These calculated values have been blurred a little, so none is exact

approximate HSE06 predicts that interstitial O next to interstitial O in m-ZrO2 has a thermodynamic charge transition level (-2/-4) from the valence band of 2.63 eV.